Machine-learning estimates, not calculations

When a film of P6_3/mmc Ti (0001) on Fm-3m Na2S (111) is calculated with estimated r2SCAN+rVV10 (remark: this method failed a lab check: work of separation), the work of separation is 0.78 J/m². When a film of P4_2/nmc HfO2 (001) on Pnnm FeP2 (101) is calculated with estimated r2SCAN+rVV10, the work of separation is 1.21 J/m². When a film of Fm-3m YSe (100) on R-3c Al2O3 (0001) is calculated with estimated r2SCAN+rVV10 (remark: this method failed a lab check: work of separation), the work of separation is 1.37 J/m². We ran estimated r2SCAN+rVV10 on Sr (001) in contact with quartz-type SiO2 (0001) (remark: this method failed a lab check: a work of adhesion's change between two substrates) and found that its work of separation is 0.32 J/m². We ran estimated r2SCAN+rVV10 on a film of P4_2/mnm IrO2 (110) on F-43m CdSe (100) (remark: this method failed a lab check: work of separation) and found that its work of separation is 1.64 J/m². When a film of Fm-3m Na2Te (111) on F-43m BN (111)B is calculated with estimated r2SCAN+rVV10, the work of separation is 1.29 J/m². When Pd (001) in contact with TaN-terminated Ta2N (11−21) is calculated with estimated r2SCAN+rVV10 (remark: this method has passed no lab check, and failed one on pairs that react), the work of separation is 4.65 J/m². We ran estimated r2SCAN+rVV10 on a film of I4/mmm VNi3 (101) on Fd-3m Ge (100) (remark: this method failed a lab check: work of separation) and found that its work of separation is 3.4 J/m².